compound & method & remark & ΔV_th [V] \\
\hline
a-SiO₂/a-HfO₂ interface with Ac–Ta oxide interlayer (cation ratio 50:50) & ML-r²SCAN & a learned potential made the glass; this method failed a lab check; the HfO2 is largely crystalline & -0.376 \\
a-SiO₂/a-HfO₂ interface with Sc–Mg oxide interlayer (cation ratio 75:25) & ML-r²SCAN & a learned potential made the glass; this method failed a lab check; the HfO2 is largely crystalline & -0.185 \\
a-SiO₂/a-HfO₂ interface with Na–Y oxide interlayer (cation ratio 75:25) & ML-r²SCAN & a learned potential made the glass; this method failed a lab check; the HfO2 is largely crystalline & -1.359 \\
amorphous SiO2/HfO2 with an oxide layer of 75% Na and 25% Sc & ML-r²SCAN & a learned potential made the glass; this method failed a lab check; the HfO2 is largely crystalline & -1.308 \\
a-SiO₂/a-HfO₂ interface with Gd–Tc oxide interlayer (cation ratio 75:25) & ML-r²SCAN & a learned potential made the glass; this method failed a lab check; the HfO2 is largely crystalline & -0.374 \\
a-SiO₂/a-HfO₂ interface with Sn–Eu oxide interlayer (cation ratio 75:25) & ML-r²SCAN & a learned potential made the glass; this method failed a lab check; the HfO2 is largely crystalline & -0.118 \\
amorphous SiO2/HfO2 with an oxide layer of 50% Al and 50% Bi & ML-r²SCAN & a learned potential made the glass; this method failed a lab check; the HfO2 is largely crystalline & -0.355 \\
a-SiO₂/a-HfO₂ interface with Sr–Te oxide interlayer (cation ratio 75:25) & ML-r²SCAN & a learned potential made the glass; this method failed a lab check; the HfO2 is largely crystalline & -1.024 \\
a-SiO₂/a-HfO₂ interface with Ba–Gd oxide interlayer (cation ratio 50:50) & ML-r²SCAN & a learned potential made the glass; this method failed a lab check; the HfO2 is largely crystalline & -0.970 \\
a-SiO₂/a-HfO₂ interface with Mg–Sr oxide interlayer (cation ratio 50:50) & ML-r²SCAN & a learned potential made the glass; this method failed a lab check; the HfO2 is largely crystalline & -0.820 \\
a-SiO₂/a-HfO₂ interface with Ag–V oxide interlayer (cation ratio 75:25) & ML-r²SCAN & a learned potential made the glass; this method failed a lab check; the HfO2 is largely crystalline & -0.843 \\
a-SiO₂/a-HfO₂ interface with Lu–Sn oxide interlayer (cation ratio 75:25) & ML-r²SCAN & a learned potential made the glass; this method failed a lab check; the HfO2 is largely crystalline & -0.201 \\
a-SiO₂/a-HfO₂ interface with Sn–Ca oxide interlayer (cation ratio 75:25) & ML-r²SCAN & a learned potential made the glass; this method failed a lab check; the HfO2 is largely crystalline & -0.253 \\
a-SiO₂/a-HfO₂ interface with Na–Sr oxide interlayer (cation ratio 75:25) & ML-r²SCAN & a learned potential made the glass; this method failed a lab check; the HfO2 is largely crystalline & -1.528 \\
a-SiO₂/a-HfO₂ interface with HgO_x interlayer (Hg dose 3.6×10¹⁴ cm⁻²) & ML-r²SCAN & a learned potential made the glass; this method failed a lab check; the HfO2 is largely crystalline & -0.661 \\
amorphous SiO2/HfO2 with an oxide layer of 50% Dy and 50% Yb & ML-r²SCAN & a learned potential made the glass; this method failed a lab check; the HfO2 is largely crystalline & -0.339 \\